Estimated by a model fitted to DFT

PdSb2 (110) (Pa-3) grown on Cr3Si (110) (Pm-3n) / ML-r2SCAN+rVV10 / work of interfacial separation: 3.84 J m-2
R3m NiS(11-20) on F-43m ZnS(100) / ML-r2SCAN+rVV10 (remark: this method failed a lab check: work of separation) / work of interfacial separation: 0.58 J m-2